Surrogate-model predictions

Formula, Theory, Remark, Work of separation [J/m²]
hexagonal Hf2S(0001) grown on TiO2(101) (I41/amd), ML-predicted r2SCAN+rVV10, this method failed a lab check: work of separation, 2.8